Formula  Symmetry  System  Method  Energy of formation [eV]
Ag2Au9Ge  P4/mmm  neutral Ge vacancy, Ge-rich  ML-r2SCAN  0.03
ordered Mg0.25Zn0.75S  #215  neutral Zn vacancy, μ_Zn at the Zn-rich limit  ML-r2SCAN  4.84
RhBa6N  #12  neutral N vacancy, μ_N at the N-rich limit  ML-r2SCAN  1.86
ScPd2Au  Fm-3m  neutral Au vacancy, Au-rich  ML-r2SCAN  1.54